Pd₃Cu (No. 59)
functional: ML-r²SCAN
ε_2^inter(1 eV): 45.8

BaNi2In5 (P-3m1)
functional: ML-r²SCAN
ε_2^inter(0.75 eV): 44.1